Estimates for ideal, clean interfaces

* Im-3m W(100) on Pm-3m LaAlO3(110): surrogate r²SCAN+rVV10 (remark: this method failed a lab check: work of separation) work of separation 2.4 J/m²
* cubic Mo₃Ga (111)/hexagonal MoSe₂ (0001): surrogate r²SCAN+rVV10 (remark: this method failed a lab check: work of separation) work of separation 1.34 J/m²
* Fd-3m YRh2(100) on Fm-3m CaO(100): surrogate r²SCAN+rVV10 (remark: this method failed a lab check: work of separation) work of separation 1.1 J/m²
* trigonal Mg₄Nb₂O₉ (0001)/trigonal Ba₅Nb₄O₁₅ (0001): surrogate r²SCAN+rVV10 work of separation 1.53 J/m²
* I4/mmm TiGa3(112) on Cmcm MgTi2O5(110): surrogate r²SCAN+rVV10 (remark: this method failed a lab check: work of separation) work of separation 1.33 J/m²
* tetragonal MoO₂ (101)/trigonal AlPO₄ (0001): surrogate r²SCAN+rVV10 (remark: this method failed a lab check: work of separation) work of separation 1.7 J/m²
* hexagonal Ru (10-11)/cubic Rh (110): surrogate r²SCAN+rVV10 work of separation 4.91 J/m²
* cubic FeCo (110)/rhombohedral Sb₂TeSe₂ (0001): surrogate r²SCAN+rVV10 (remark: this method failed a lab check: work of separation) work of separation 1.42 J/m²
* cubic ZrIr₃ (111)/monoclinic TaTe₂ (20-1): surrogate r²SCAN+rVV10 work of separation 1.74 J/m²
* cubic TiRu (100)/cubic ErMg (110): surrogate r²SCAN+rVV10 work of separation 3.92 J/m²
* tetragonal NbGa₃ (001)/tetragonal CuGaSe₂ (110): surrogate r²SCAN+rVV10 (remark: this method failed a lab check: work of separation) work of separation 1.39 J/m²
* cubic GaSb (110)/cubic ScNiBi (110): surrogate r²SCAN+rVV10 work of separation 1.95 J/m²